Surrogate-model predictions

{"compound": "NbB (010) (Cmcm)/SiO2 (10-10) (P3221) junction", "method": "ML-predicted r2SCAN+rVV10", "remark": "this method failed a lab check: work of separation", "work of separation (WoS) [J m⁻²]": 3.58}
{"compound": "MoSi2 (101) (I4/mmm)/HfSi2 (010) (Cmcm) junction", "method": "ML-predicted r2SCAN+rVV10", "work of separation (WoS) [J m⁻²]": 3.22}
{"compound": "Ta2Te3 (20-1) (C2/m)/FePd (101) (P4/mmm) junction", "method": "ML-predicted r2SCAN+rVV10", "work of separation (WoS) [J m⁻²]": 1.2}
{"compound": "Pm-3m PrMg(111) on P-31m Ta2N(11-2-1)", "method": "ML-predicted r2SCAN+rVV10", "work of separation (WoS) [J m⁻²]": 2.74}
{"compound": "ScRh3 (100) (Pm-3m)/Cu3Au (111) (Pm-3m) junction", "method": "ML-predicted r2SCAN+rVV10", "work of separation (WoS) [J m⁻²]": 3.54}
{"compound": "Mo (110) on a polar orthorhombic hafnia-type ZrO2 (100) substrate", "method": "ML-predicted r2SCAN+rVV10", "remark": "this method failed a lab check: a work of adhesion's change between two substrates", "interfacial cleavage energy [J m⁻²]": 2.24}
{"compound": "Al (110) (Fm-3m)/CdF2 (111) (Fm-3m) junction", "method": "ML-predicted r2SCAN+rVV10", "remark": "this method failed a lab check: work of separation", "work of separation (WoS) [J m⁻²]": 1.15}
{"compound": "V3B2 (201) (P4/mbm)/ScAl3 (100) (Pm-3m) junction", "method": "ML-predicted r2SCAN+rVV10", "work of separation (WoS) [J m⁻²]": 3.73}
{"compound": "CaAg (001) (Cmcm)/Ca2AsI (0001) (R-3m) junction", "method": "ML-predicted r2SCAN+rVV10", "remark": "this method failed a lab check: work of separation", "work of separation (WoS) [J m⁻²]": 0.36}
{"compound": "Tl (0001) on a ZnF2 (110) substrate", "method": "ML-predicted r2SCAN+rVV10", "remark": "this method failed a lab check: a work of adhesion's change between two substrates", "interfacial cleavage energy [J m⁻²]": 0.52}
{"compound": "TmMg (110) (Pm-3m)/LaCuO3 (11-20) (R-3c) junction", "method": "ML-predicted r2SCAN+rVV10", "work of separation (WoS) [J m⁻²]": 7.09}
{"compound": "VH2 (110) (Fm-3m)/ZnGeAs2 (101) (I-42d) junction", "method": "ML-predicted r2SCAN+rVV10", "remark": "this method failed a lab check: work of separation", "work of separation (WoS) [J m⁻²]": 1.16}
{"compound": "I4/mmm K2MgH4(001) on Pnma Sb2S3(101)", "method": "ML-predicted r2SCAN+rVV10", "work of separation (WoS) [J m⁻²]": 0.26}
{"compound": "P-3m1 MgBr2(0001) on F-43m AlP(100)", "method": "ML-predicted r2SCAN+rVV10", "work of separation (WoS) [J m⁻²]": 0.2}
{"compound": "ThTe (110) (Pm-3m)/NiAl (110) (Pm-3m) junction", "method": "ML-predicted r2SCAN+rVV10", "work of separation (WoS) [J m⁻²]": 2.1}
{"compound": "Fm-3m NiSi2(110) on R-3m AgScO2(01-12)", "method": "ML-predicted r2SCAN+rVV10", "remark": "this method failed a lab check: work of separation", "work of separation (WoS) [J m⁻²]": 1.17}
{"compound": "CuAl2 (110) (I4/mcm)/Pd3B (010) (Pnma) junction", "method": "ML-predicted r2SCAN+rVV10", "work of separation (WoS) [J m⁻²]": 3.6}
{"compound": "LaMg3 (100) (Fm-3m)/SrF2 (110) (Fm-3m) junction", "method": "ML-predicted r2SCAN+rVV10", "remark": "this method failed a lab check: work of separation", "work of separation (WoS) [J m⁻²]": 0.56}
{"compound": "R-3 BaSnF6(10-10) on P42/nmc HfO2(001)", "method": "ML-predicted r2SCAN+rVV10", "work of separation (WoS) [J m⁻²]": 1.18}
{"compound": "Ni3Si (100) (Pm-3m)/Al (111) (Fm-3m) junction", "method": "ML-predicted r2SCAN+rVV10", "work of separation (WoS) [J m⁻²]": 4.97}
{"compound": "MgPd (111) (Pm-3m)/Li2ZrF6 (10-10) (P-31m) junction", "method": "ML-predicted r2SCAN+rVV10", "remark": "this method failed a lab check: work of separation", "work of separation (WoS) [J m⁻²]": 0.37}
{"compound": "R-3c AlF3(10-14) on P63mc CdS(11-20)", "method": "ML-predicted r2SCAN+rVV10", "work of separation (WoS) [J m⁻²]": 0.72}
{"compound": "Im-3m Mo(100) on Pbca ZnSb(100)", "method": "ML-predicted r2SCAN+rVV10", "remark": "this method failed a lab check: work of separation", "work of separation (WoS) [J m⁻²]": 3.04}
{"compound": "LaRh2 (110) (Fd-3m)/Hf5Ge3 (10-10) (P63/mcm) junction", "method": "ML-predicted r2SCAN+rVV10", "work of separation (WoS) [J m⁻²]": 4.82}